Approximate values from a learned model for known or invented materials

According to ML-DFT (r2SCAN), Ti2TaRe [F-43m, No. 216] has a current spin polarisation P of 22 %. At the ML-DFT (r2SCAN) level, Ni12CuSn3 [P4/mmm, No. 123] shows a current spin polarisation P of 30 %. According to ML-DFT (r2SCAN), YCo3C [Pm-3m] has a current spin polarisation P of 36 %. According to ML-DFT (r2SCAN), Sc8IrZn2 [Immm, No. 71] has a current spin polarisation P of 8 %. At the ML-DFT (r2SCAN) level, VInGeW [R-3m, No. 166] shows a current spin polarisation P of -1 %. At the ML-DFT (r2SCAN) level, CrIr7 [Fm-3m, No. 225] shows a current spin polarisation P of 9 %. At the ML-DFT (r2SCAN) level, TaMo4Ru2W4 [P-31m, No. 162] shows a current spin polarisation P of -4 %. At the ML-r2SCAN+U level, CaGdMn2O6 [Pmc21] shows a current spin polarisation P of 98 %.